1. melt-quenched amorphous 72.9PbO·15.6TiO₂·4.2La₂O₃·7.3WO₃: ML-DFT (r2SCAN) (remark: a learned potential made the glass) static dielectric constant 21.3
2. amorphous Mn77Sr23: ML-DFT (r2SCAN) (remark: a learned potential made the glass; the modulus is about 15% above a fully relaxed glass's) Young's modulus 41.2 GPa
3. amorphous Si45La37Au18 oxide: an ML model of a learned potential density 4.56 g/cm³
4. Ag₃Sb in R3m: ML-DFT (r2SCAN) (remark: without LO-TO splitting) top optical phonon 144 cm⁻¹
5. amorphous Y67Pb33 oxide: ML-DFT (r2SCAN) (remark: a learned potential made the glass) static dielectric constant 19.6
6. Ca₂InNbO₆ in P2₁/c, Ir substituting for Nb, optimal growth conditions for forming the defect: ML-r²SCAN with HSE06 band edges (remark: further charges may be stable) formation energy with Fermi level in mid gap 0.21 eV
7. Cu₄N₇Se₅Tc₄Th₆ in Cm: ML-hybrid DFT (HSE06) predicted band gap 0.08 eV
8. melt-quenched amorphous 62.7Al₂O₃·25.5Bi₂O₃·7.8B₂O₃·3.9SrO: ML-r²SCAN with HSE06's shift (remark: a learned potential made the glass; this method failed a lab check) predicted Tauc gap 4.08 eV
9. Ba₂Mg(10-10) surface in P6₃/mmc: ML-DFT (r2SCAN) work function 2.35 eV
10. Se₂Sr in I4/mcm, Pd substituting for Se: ML-r²SCAN+rVV10 with HSE06 band edges (remark: further charges may be stable) transition level above valence band (0/-1) 0.82 eV
11. In₁₁Ir in P-62m: ML-DFT (r2SCAN) bulk modulus 53 GPa
12. Ca2Y6O11 in Pnnm, Li on Ca's site: ML-hybrid DFT (HSE06) (remark: further charges may be stable) transition level above valence band (0/-1) 0.70 eV
13. InGaP (In fraction 0.8125)/InP heterostructure grown on ZnSe(110): ML-HSE06 with spin–orbit coupling (remark: this method failed a lab check) electron barrier from the first layer into the second -0.09 eV
14. Ba₂BiO₈Tb₃ in P-1: ML-r²SCAN+rVV10 (remark: 4f levels left out) predicted band gap 3.09 eV
15. melt-quenched amorphous 29.2Y₂O₃·24.6Ta₂O₅·46.2ZrO₂: ML-r²SCAN+rVV10 (remark: a learned potential made the glass) Young's modulus 117 GPa
16. C₁₆Lu₇V₈ in R-3m: ML-DFT (PBEsol) shear modulus 135 GPa
17. Te solute in Cu at 800 K: ML-DFT (r2SCAN) free energy of segregation to grain boundaries -0.92 eV
18. Co₃Fe₃Ga₃Mg₂Mn₁₉ in Cmcm: ML-DFT (r2SCAN) mean linear thermal expansion at 300 K 14.3 ppm/K
19. melt-quenched amorphous 49.1Sc₂O₃·39.6La₂O₃·11.3SiO₂: ML-r²SCAN with HSE06's shift (remark: a learned potential made the glass; this method failed a lab check) predicted Tauc gap 5.34 eV
20. AgBiI₆Na₂ in R3: ML-hybrid DFT (HSE06) predicted band gap 2.94 eV
21. GeMg₆Sb in P4/nmm: ML-DFT (r2SCAN) plasma frequency 4.93 eV
22. C₁₄H₁₆N₂OPd(110) surface in P-1: ML-r²SCAN+rVV10 surface energy 0.11 J/m²
23. Cl₃Ge₂I₃Mn in Fdd2: ML-r²SCAN+rVV10 bulk modulus 17.2 GPa
24. Hg₄In₅Te(110) surface in C2/m: ML-r²SCAN+rVV10 surface energy 0.49 J/m²